Estimates, from a fitted model

# ML-estimated fundamental gap [electron volts]; ML-estimated highest phonon frequency [cm⁻¹]; ML-estimated bulk modulus K [GPa]
Sr2La0.15Sm0.85InSe5 is 2.26, 240, 46.3
Ga0.95In0.05Se is 2.03, 310, 33.2
Ag3Cs0.6Li0.4Mo2O8 is 3.14, 933, 53
RbNd2CuSe4 is 1.59, 193, 45.2
K0.02Na0.98I is 5.77, 124, 16.2
S0.51Se0.49 is 2.09, 382, 10.3
CaGeP2 is 1.80, 406, 55
Ba5Nd8Mn1.6Fe2.4O21 is 2.08, 653, 118
Ba2Sb0.15As1.85S5 is 2.10, 413, 27.9
GdBiO3 is 3.13, 604, 86
Rb2Te7 is 0.77, 156, 15.4
Co2.93Ni0.07O4 is 1.49, 662, 217
Cu3TaS2.15Se1.85 is 2.51, 393, 44.0
Ag2Cu2GeTe is 0.64, 215, 71
H9OsBr2N7 is 2.39, 3234, 13.7
Nb2S8Zn3 is 1.87, 451, 36.2
Hg0.3Zn0.7Cd3S4 is 2.28, 327, 62
monoclinic ClCrMnO5 (P21/c) is 1.30, 990, 28.2
GaNaS2 is 3.55, 386, 36.0
V0.2In2Si1.8Pb2O9 is 3.33, 1005, 94
Lu0.2Er0.8VO4 is 3.69, 898, 139
Ti2CuBiSe6 (P-31c) is 0.38, 292, 45.1
NaNbRb2S4 is 3.04, 458, 18.2
Cs2SnCl5.46Br0.54 is 4.19, 315, 10.7
As1.98P0.02Te3O11 is 3.98, 895, 41.4
O19Sr4Ta6 is 3.81, 893, 146
CuGaS1.3Se0.7 is 2.15, 355, 84
Na0.6Li0.4Br is 6.94, 204, 22.2
Ba3Sn0.35Bi2.65Se8 is 0.84, 200, 38.6
FeGe6H3O6 is 2.21, 1642, 41.2
CsPbBr1.28Cl1.72 is 2.67, 151, 18.1
CrFeNi2PtS8 is 0.27, 414, 78